Output of a DFT surrogate for possibly hypothetical materials.

## Si0.96875Ge0.03125/Si0.5625Ge0.4375 on Si(001)
ML-HSE06 + spin-orbit coupling results
remark: this method failed a lab check
hole barrier from the first layer into the second: -0.42 eV

## Al0.875Ga0.125P0.6875Sb0.3125–GaAs heterointerface, (001) orientation, at the in-plane lattice constant of GaAs
ML-HSE06 + spin-orbit coupling results
remark: this method failed a lab check
hole barrier from the first layer into the second: -0.15 eV

## InxAl1−xAs (x = 0.5)–Si1−xGex (x = 0.875) heterointerface, (110) orientation, at the in-plane lattice constant of InAs
ML-HSE06 + spin-orbit coupling results
remark: this method failed a lab check
hole barrier from the first layer into the second: -0.81 eV

## In0.625Al0.375As/Al0.75Ga0.25As on GaAs0.625Sb0.375(001)
ML-HSE06 + spin-orbit coupling results
remark: this method failed a lab check
hole barrier from the first layer into the second: 0.18 eV

## GaSb–InxGa1−xAs (x = 0.4375) heterointerface, (001) orientation, at the in-plane lattice constant of Al0.1875Ga0.8125Sb
ML-HSE06 + spin-orbit coupling results
remark: this method failed a lab check
hole barrier from the first layer into the second: 0.35 eV

## In0.5Ga0.5As0.5625P0.4375/AlAs on InP(001)
ML-HSE06 + spin-orbit coupling results
remark: this method failed a lab check
hole barrier from the first layer into the second: 0.29 eV

## In0.625Al0.0625Ga0.3125As–Al0.5Ga0.5As0.4375Sb0.5625 heterointerface, (001) orientation, at the in-plane lattice constant of GaAs
ML-HSE06 + spin-orbit coupling results
remark: this method failed a lab check
hole barrier from the first layer into the second: -0.33 eV

## GaAs1−xPx (x = 0.25)–In0.5625Al0.25Ga0.1875As heterointerface, (001) orientation, at the in-plane lattice constant of In0.375Ga0.625As
ML-HSE06 + spin-orbit coupling results
remark: this method failed a lab check
hole barrier from the first layer into the second: 0.15 eV

## Si1−xGex (x = 0.625)–Si1−xGex (x = 0.78125) heterointerface, (110) orientation, at the in-plane lattice constant of Si
ML-HSE06 + spin-orbit coupling results
remark: this method failed a lab check
hole barrier from the first layer into the second: -0.16 eV

## Al0.125Ga0.875As0.875P0.125–InxAl1−xP (x = 0.625) heterointerface, (001) orientation, at the in-plane lattice constant of GaAs
ML-HSE06 + spin-orbit coupling results
remark: this method failed a lab check
hole barrier from the first layer into the second: 0.51 eV

## In0.25Ga0.75As0.9375P0.0625–Si1−xGex (x = 0.25) heterointerface, (001) orientation, at the in-plane lattice constant of GaAs
ML-HSE06 + spin-orbit coupling results
remark: this method failed a lab check
hole barrier from the first layer into the second: 0.03 eV

## In0.8125Ga0.1875As0.6875P0.3125–InxGa1−xP (x = 0.75) heterointerface, (001) orientation, at the in-plane lattice constant of InP
ML-HSE06 + spin-orbit coupling results
remark: this method failed a lab check
hole barrier from the first layer into the second: 0.27 eV

## GaAs–Al0.625Ga0.375As0.25Sb0.75 heterointerface, (001) orientation, at the in-plane lattice constant of Si0.5625Ge0.4375
ML-HSE06 + spin-orbit coupling results
remark: this method failed a lab check
hole barrier from the first layer into the second: -0.67 eV

## GaSb/Cd0.625Mg0.375Se on InP(001)
ML-HSE06 + spin-orbit coupling results
remark: this method failed a lab check
hole barrier from the first layer into the second: 1.92 eV

## CdS1−xTex (x = 0.25)–InxGa1−xAs (x = 0.4375) heterointerface, (110) orientation, at the in-plane lattice constant of InP
ML-HSE06 + spin-orbit coupling results
remark: this method failed a lab check
hole barrier from the first layer into the second: -0.67 eV

## In0.1875Ga0.8125As0.6875Sb0.3125–AlP1−xSbx (x = 0.5625) heterointerface, (001) orientation, at the in-plane lattice constant of InP
ML-HSE06 + spin-orbit coupling results
remark: this method failed a lab check
hole barrier from the first layer into the second: 0.41 eV